Approximate values from a learned model for real and hypothetical materials (not first-principles results):

When Pm-3m HoMg(111) on Fm-3m AgBr(111) is calculated with ML-r²SCAN+rVV10 with HSE06 band edges (remark: this method failed a lab check; 4f levels left out), the p-type barrier height is 1.8 eV.
We ran ML-r²SCAN+rVV10 with HSE06 band edges on substitutional C on the O site in SnHPO4 (P21/c, #14) (remark: further charges may be stable) and found that its trap depth Ec − Et (0/+) is 3.0 eV.
When KTP-type KGeO(PO4) is calculated with ML-r2SCAN, the thin-film piezo coefficient e31f (max.) is 0.21 C m⁻².
When Hf3TaSi4 (P4/mmm, #123) is calculated with ML-r2SCAN, the net magnetization is 0.00 Bohr magnetons per atom.
When Mg7Pd (R-3m, #166) is calculated with ML-r2SCAN, the resistivity–mean free path product (ρλ) is 13 ×10⁻¹⁶ Ω m².
We ran ML-r2SCAN on CuTaSe2 (P63mc, #186) and found that its reflectivity for light of wavelength 633 nm is 42 %.
When Mg2Ni9W3S20 (P-6m2) is calculated with ML-r²SCAN+rVV10 and r²SCAN, the maximum TSM electromechanical coupling k² is 0 %.
We ran ML-HSE06+SOC on the interface of AlP with In0.125Al0.875As (substrate: InAs(001)) and found that its estimated band gap of AlP is 0.8 eV.